ML-DFT-r2SCAN predicts that a neutral vacancy on the nickel sublattice in La2NiZn3 in Pmm2, #25 (Ni-rich) has a formation enthalpy of 0.67 eV.
ML-r2SCAN+rVV10 gives glassy Ge–As–Te (51 at.% Ge, 18 at.% As and 31 at.% Te) (remark: a learned potential made the glass) a mass density ρ_m of 5.36 g cm⁻³.
ML-r2SCAN+rVV10 gives Nd2YIn3O9 in P63cm, #185 an electron band mass of 0.39 m_e.
ML-r2SCAN+rVV10 predicts that the ruthenium(11-20)/ML α-In2Se3 (tetrahedral indium down) contact has an energy per unit area to separate the interface into unrelaxed slabs of 4.91 J m-2.
ML-r2SCAN+rVV10 with HSE06 band edges gives the thallium(10-10)/ML gallium(II) sulfide contact (remark: this method failed a lab check) an E_c − E_F at the interface of 0.36 eV.
ML-DFT-HSE06 predicts that BiAuOSe in P21 has an estimated electronic band gap of 1.79 eV.
ML-r2SCAN+rVV10 gives the niobium carbide (001)–lead(001) interface (remark: this method failed a lab check) a reversible work per unit area to separate the interface into two free surfaces of 0.94 J m-2.
ML-r2SCAN+rVV10 gives glassy ZrHfLuTiOx (Zr:Hf:Lu:Ti = 44:33:17:6) (remark: a learned potential made the glass) a mass density ρ_m of 7.38 g cm⁻³.